# ML estimates for materials that may not exist (not calculations)

Formula  Space group  Case  Functional  Result
Rh₆Ga₅  #12  rhodium–gallium anti-site defect pair, charge: 0  ML-DFT (r2SCAN)  energy required to interchange two atoms on nearby lattice sites 1.6 eV
La₂Au₃Si  #69  -  ML-DFT (r2SCAN)  heat of formation -0.9 eV/atom